A machine-learned model estimated all of the following values to approximate the stated functional; they are not calculations or measurements. Some random noise has been added.

Method: ML-DFT-HSE06; property: binding energy (positive if they attract) (between neutral defects); structure: Y_Si-Nᵢ in zinc blende Si₀.₅Ge₀.₅ (modeled as an ordered alloy); value: 1.8 eV.
The binding energy of the complex (neutral pair from neutral constituents, positive if bound) for a pair made of a vanadium atom occupying a germanium lattice site and a carbon atom occupying a germanium lattice site in zinc-blende SiGe (alloy with ordered site occupancy), according to ML-DFT-HSE06, is 0.3 eV.
For a system consisting of the Sn_Si substitutional defect sitting between the Pt2Ge film and the Si (001) surface (remark: an idealized interface), the ML-DFT-r2SCAN segregation energy (dopant energy at the best interface site minus that inside the semiconductor) is -0.9 eV.
Property: dopant segregation energy (best interface site relative to the semiconductor interior, negative if the interface is preferred); system: the S-on-Ge substitution at the AlLaO3/Ge (001) interface (remark: an idealized interface; a learned potential made the glass); ML-DFT-r2SCAN value: -1.4 eV.
If you need the pairing energy (neutral defects, positive if bound) for C on O's site next to Mn on Sn's site in alpha-SnO (P4/nmm), ML-DFT-HSE06 gives 1.7 eV.
Q: What is the ML-r²SCAN+rVV10 relaxed work of separation for an interface holding 1.14 ML of N between Bi (0001) and W-ended W2B (001) (CuAl2 structure) (remark: this method has passed no lab check, and failed one on pairs that react)? A: 1.02 J/m2.
Note on Zn on Si's site next to interstitial Li in zinc-blende SiGe (F-43m, an ordered alloy): binding energy of the complex (positive = bound) for neutral pair from neutral constituents with ML-DFT-HSE06 is 1.5 eV.
If you need the binding energy (positive if they attract) (between neutral defects) for Br on As's site next to interstitial Ni in zinc-blende AlAs (F-43m), ML-DFT-HSE06 gives 0.85 eV.
The ML-DFT-r2SCAN value of the interface segregation energy (referenced to the dopant inside the semiconductor, negative if the best interface site attracts it) for an interface between Er (hcp) and Si (110) containing the C interstitial (remark: an idealized interface) is about -2.8 eV.
If you need the trapping energy (energy released when the neutral cluster binds one more neutral interstitial) for the complex formed when interstitial vanadium joins a monovacancy with one Sb substituted in its first shell in Ge, ML-DFT-HSE06 gives 3.2 eV.
In the ML-DFT-r2SCAN description of interstitial Cr at the junction of Au and SiGe (001) (remark: an idealized interface), the segregation energy (dopant energy at the best interface site minus that inside the semiconductor) is -1.26 eV.
Note on a single Ga atom replacing Ge where Lu3Si5 meets Ge (001) (remark: an idealized interface): dopant segregation energy (best interface site relative to the semiconductor interior, negative if the interface is preferred) with ML-DFT-r2SCAN is about -0.89 eV.
For H$_{Sb}$-As$_{Sb}$ in gallium antimonide-I, we find the ML-DFT-HSE06 pairing energy for neutral pair from neutral constituents (positive means attraction) to be 0.3 eV.
When an interstitial Mo atom attached to a monovacancy with four S substituted in its first shell in diamond-cubic germanium is treated with ML-DFT-HSE06, the neutral-interstitial binding energy is about 2.11 eV.
For an extra Ru atom between lattice sites at the interface that Si (001) forms with Y5Ge3 (Mn5Si3 type) (remark: an idealized interface), the ML-DFT-r2SCAN segregation energy per atom (most stable interface position minus a position inside the semiconductor) is -1.9 eV.
The ML-DFT-r2SCAN number for the interfacial segregation energy of the S-on-Si substitution at the boundary between Si (111) and a film of LaGe (remark: an idealized interface) is -3.8 eV.
What does ML-DFT-HSE06 give for the E<sub>bind</sub> (> 0 is attractive) for neutral pair from neutral constituents of the complex formed by the molybdenum interstitial and the platinum interstitial in Ge? about 1.5 eV.
The association energy (positive if bound) for neutral pair from neutral constituents that ML-DFT-HSE06 assigns to a lanthanum substitutional on germanium neighboring a copper substitutional on silicon in zinc-blende Si0.5Ge0.5 (ordered arrangement of the alloy atoms) is about 2.27 eV.
